Surrogate-model predictions

film of orthorhombic OsP2(101) on orthorhombic LaYO3(100)
functional: ML-estimated r²SCAN+rVV10
W_sep: 1.5 J/m^2

film of cubic TiTc(111) on trigonal ZrS2(0001)
functional: ML-estimated r²SCAN+rVV10
remark: this method failed a lab check: work of separation
W_sep: 2.1 J/m^2

film of orthorhombic IrGe(011) on tetragonal AlInP2(001) [zincblende (100)]
functional: ML-estimated r²SCAN+rVV10
remark: this method failed a lab check: work of separation
W_sep: 1.7 J/m^2

film of tetragonal TiGa3(001) on cubic Pd(110)
functional: ML-estimated r²SCAN+rVV10
W_sep: 4.4 J/m^2

Rh(001) in contact with PtSi(011) (MnP structure)
functional: ML-estimated r²SCAN+rVV10
remark: this method has passed no lab check, and failed one on pairs that react
W_sep: 4.2 J/m^2

film of tetragonal Nb5Ge3(110) on cubic YH2(111)
functional: ML-estimated r²SCAN+rVV10
W_sep: 2.1 J/m^2

Cu(111) in contact with LiYF4(101) (scheelite structure)
functional: ML-estimated r²SCAN+rVV10
remark: this method failed a lab check: a work of adhesion's change between two substrates
W_sep: 0.4 J/m^2

film of monoclinic MoO2(010) on rhombohedral Bi4Se3(0001)
functional: ML-estimated r²SCAN+rVV10
W_sep: 0.4 J/m^2

Zr(0001) on TiSi2(111) (C54 structure)
functional: ML-estimated r²SCAN+rVV10
remark: this method has passed no lab check, and failed one on pairs that react
W_sep: 3.7 J/m^2

film of orthorhombic PdGe(101) on cubic YbIn(111)
functional: ML-estimated r²SCAN+rVV10
W_sep: 2.3 J/m^2

P63/mmc Ti3SiC2(0001) on Cmcm Nb2B3(010)
functional: ML-estimated r²SCAN+rVV10
W_sep: 4.2 J/m^2

film of cubic TiTc(100) on tetragonal ZnAl2Se4(100)
functional: ML-estimated r²SCAN+rVV10
remark: this method failed a lab check: work of separation
W_sep: 1.6 J/m^2

film of orthorhombic Mo2C(101) on rhombohedral PtCoO2(01-12)
functional: ML-estimated r²SCAN+rVV10
W_sep: 3.1 J/m^2

film of hexagonal Ti2GaC(0001) on cubic PdSb2(111)
functional: ML-estimated r²SCAN+rVV10
W_sep: 3.4 J/m^2

Fm-3m HgPo(100) on Im-3m W(100)
functional: ML-estimated r²SCAN+rVV10
W_sep: 3.2 J/m^2

film of orthorhombic Cs2S3(110) on tetragonal NdOCl(001)
functional: ML-estimated r²SCAN+rVV10
W_sep: 0.2 J/m^2

film of orthorhombic Cr3C(001) on tetragonal CrO2(101)
functional: ML-estimated r²SCAN+rVV10
W_sep: 4.1 J/m^2

Cmcm CaAg(001) on Fm-3m Ag(111)
functional: ML-estimated r²SCAN+rVV10
W_sep: 1.8 J/m^2

film of rhombohedral PtCoO2(0001) on cubic Ag(100)
functional: ML-estimated r²SCAN+rVV10
W_sep: 3.7 J/m^2

film of cubic NdS(100) on tetragonal ZnP2(001)
functional: ML-estimated r²SCAN+rVV10
remark: this method failed a lab check: work of separation
W_sep: 0.8 J/m^2

film of monoclinic LaNbO4(010) on tetragonal PtS(112)
functional: ML-estimated r²SCAN+rVV10
W_sep: 0.9 J/m^2

film of cubic NbC(100) on orthorhombic Si2N2O(110)
functional: ML-estimated r²SCAN+rVV10
remark: this method failed a lab check: work of separation
W_sep: 1.3 J/m^2

film of cubic BaNbO3(100) on monoclinic Al2O3(100)
functional: ML-estimated r²SCAN+rVV10
remark: this method failed a lab check: work of separation
W_sep: 1.9 J/m^2

film of tetragonal ZnF2(100) on tetragonal AgInTe2(110)
functional: ML-estimated r²SCAN+rVV10
W_sep: 0.5 J/m^2